Machine-learning estimates for possibly hypothetical materials (not calculations):

When PtCoO3 (R-3) is calculated with ML-r²SCAN+U (remark: without LO-TO splitting), the ω_max(Γ) is 644 cm⁻¹. When the (11-20) GaMg2BiO6 surface (R3) is calculated with ML-r²SCAN+rVV10, the ionization potential (IP) is 6.89 eV. When the trigonal Ta2C(10-10)/cubic AlP(110) interface is calculated with ML-r²SCAN+rVV10 (remark: this method failed a lab check), the ideal work of separation (W_sep) is 3.21 J/m². When Cd migration by the vacancy mechanism in VCdSnO4 (P1) (charge: 2, path: the easiest) is calculated with ML-r²SCAN+U on a learned potential's paths, the migration barrier E_m is 1.01 eV. We ran ML-r2SCAN on the Hg–Ca exchange defect in Hg2Ca2N (R-3m) (charge: 0) and found that its formation energy of a pair of neighbouring anti-site defects is 2.36 eV. We ran ML-r2SCAN on the (310) GaCa8Ge3 surface (Pm-3m) and found that its work function Φ is 2.85 eV. When ScMn5Ta4 (P4/mmm) is calculated with ML-r2SCAN, the predicted band-gap energy is 0.00 eV. When Rh on La's site in La6RhO12 (R-3) is calculated with ML-r²SCAN with HSE06 band edges (remark: further charges may be stable), the transition level ε(0/−) measured from the VBM is 1.47 eV.